formula & space group & functional & cohesive energy [eV atom⁻¹] \\
\hline
tetragonal ZnPd & P4/mmm & ML-r2SCAN & 3.34 \\
Sc5ZrZn6 & Cmmm & ML-r2SCAN & 3.24 \\
BeIn2N2 & I-4m2 & ML-r²SCAN+rVV10 & 4.05 \\
Rb₂Y₂USe₆ & I4̄3m, #217 & ML-r²SCAN+rVV10 & 4.85 \\
tetragonal W$_{2}$PtSi & P4/nmm & ML-r2SCAN & 6.81 \\
tetragonal Sr$_{2}$Cu$_{4}$GaTe$_{3}$ & P-4m2 & ML-r2SCAN & 3.52 \\
monoclinic Ca$_{3}$NiSn$_{3}$ & C2/m & ML-r²SCAN+rVV10 & 3.81 \\
Y2InGaSe10 & Cm & ML-r²SCAN+rVV10 & 3.96 \\